RbNaB6H16 (Pbca) / ML-r2SCAN+rVV10 / hole mass 8.1 m_e
ScAlN2 (Pna21), (120) surface / ML-r2SCAN / surface energy 1.90 J/m2
Ca3NdAs (P4/nmm) / ML-r2SCAN / phonon-limited resistivity at 300 K 50 μΩ cm
Ca5LaInN5 (R-3m) / ML-r2SCAN+rVV10 / formation energy -1.05 eV/atom